# ML estimates for materials that may not exist (not simulated directly)

When a film of Ca(111) [Fm-3m] on MgNb2O6(100) [Pbcn], coincidence cell 2 is calculated with ML-r²SCAN+rVV10 (remark: this method failed a lab check), the work of separation is 2.86 J/m^2.

When Pm-3m SrTiO3(100) on Pnma BaBr2(100) is calculated with ML-r²SCAN+rVV10 with HSE06 band edges, the valence band offset (SrTiO3 relative to BaBr2) is -0.29 eV.